formula & theory & remark & static dielectric constant \\
\hline
amorphous TaGeAs (atomic ratio Ta:Ge:As = 36:23:41) & ML-DFT (r2SCAN) & a learned potential made the glass & 18.9 \\
amorphous Hf$_{19.6}$Zn$_{6.5}$Nb$_{6.5}$K$_{3.6}$O$_{63.8}$ & ML-DFT (r2SCAN) & a learned potential made the glass & 18.0 \\
amorphous Al–Si–O–N (27 at.% Al, 12.7 at.% Si, 49.5 at.% O and 10.9 at.% N) & ML-DFT (r2SCAN) & a learned potential made the glass & 7.8 \\
amorphous In$_{22.2}$Si$_{8.8}$Al$_{3.8}$Ga$_{3.4}$O$_{61.8}$ & ML-DFT (r2SCAN) & a learned potential made the glass & 11.8 \\
amorphous Ga–Pb–Si–La–O–N (23.7 at.% Ga, 9.5 at.% Pb, 6.9 at.% Si, 3 at.% La, 44.4 at.% O and 12.5 at.% N) & ML-DFT (r2SCAN) & a learned potential made the glass & 14.6 \\
amorphous Si$_{28.6}$Al$_{4.2}$Na$_{2.5}$O$_{64.7}$ & ML-DFT (r2SCAN) & a learned potential made the glass & 4.43 \\
amorphous In$_{22.9}$Zn$_{9.3}$Sn$_{8}$O$_{59.8}$ & ML-DFT (r2SCAN) & a learned potential made the glass & 15.5 \\
amorphous GeAsTeSe (atomic ratio Ge:As:Te:Se = 36:15:34:15) & ML-DFT (r2SCAN) & a learned potential made the glass & 20.5 \\